Calculated results with some random noise added

compound	space group	system	theory	remark	result
2H-MoS2	P63/mmc	N on S's site next to P on S's site	approximate DFT-HSE06	N_S–P_S(-2) has its parts in two layers	transition level below conduction band (0/-2) 1.29 eV
diamond cubic Si	-	S$_{\mathrm{Si}}$–Au$_{\mathrm{Si}}$	approximate DFT-HSE06	-	transition level below conduction band (0/-1) 0.2 eV